Surrogate-model predictions (not calculations).

| compound | symmetry | method | remark | result |
|---|---|---|---|---|
| triclinic Tl3Rb6K3N2F24 | No. 2 | ML-DFT-r2SCAN | - | hole effective mass 25.6 m_0 |
| orthorhombic GaRb3Se2(010) surface | No. 72 | ML-r2SCAN+rVV10 | - | valence band maximum below the vacuum level 2.17 eV |
| monoclinic AuCu3YTe2(013) surface | No. 11 | ML-DFT-r2SCAN | - | workfunction 4.22 eV |
| CsPbInCl6 | Amm2 | ML-r2SCAN+rVV10 | - | shear modulus of elasticity 7.1 GPa |
| ML GaSe/HfSiS interface | - | ML-r2SCAN+rVV10 | - | energy per unit area to separate the interface into unrelaxed slabs 0.27 J/m^2 |
| orthorhombic CuLaBaSe4 | No. 63 | ML-DFT-HSE06 | - | predicted band-gap energy 0.00 eV |
| orthorhombic In4CoBa | No. 51 | ML-DFT-r2SCAN | - | plasma energy 2.70 eV |
| Er0.7Ba0.3O0.98N0.25 gate dielectric on ML WS2 | - | ML-r2SCAN with hybrid band edges | a learned potential made the glass; this method failed a lab check; 4f levels left out | electron tunneling barrier 2.37 eV |